# Output of a DFT surrogate for known or invented materials (not simulated directly)

[ML-r²SCAN] iron-iridium-tungsten-silicon metallic glass (41 at.% Fe, 32 at.% Ir, 20 at.% W and 7 at.% Si) (remark: a learned potential made the glass): average bond length d_avg = 2.69 Å
[ML-r2SCAN+rVV10] a-Al-Si-Ca-O (cation ratio Al:Si:Ca = 66:19:15) (remark: a learned potential made the glass): average bond length d_avg = 1.89 Å
[ML-r2SCAN+rVV10] a-P-Si-O (cation ratio P:Si = 54:46) (remark: a learned potential made the glass): average bond length d_avg = 1.59 Å
[ML-r2SCAN+rVV10] amorphous Co49H51 at 1.947 g/cm³ (remark: a learned potential made the glass): average bond length d_avg = 2.05 Å
[ML-r2SCAN+rVV10] a-Ge-Ta-Ti-Bi-O (cation ratio Ge:Ta:Ti:Bi = 56:25:10:9) (remark: a learned potential made the glass): average bond length d_avg = 1.87 Å
[ML-r2SCAN+rVV10] a-Zr23.7Hf5.3Al3.9Si2.5O56.2N8.4 (remark: a learned potential made the glass): average bond length d_avg = 2.09 Å
[ML-r2SCAN+rVV10] amorphous Al90Si10 oxynitride with 42% N (remark: a learned potential made the glass): average bond length d_avg = 1.83 Å
[ML-r2SCAN+rVV10] amorphous germanium-antimony-selenium (34 at.% Ge, 37 at.% Sb and 29 at.% Se) (remark: a learned potential made the glass): average bond length d_avg = 2.63 Å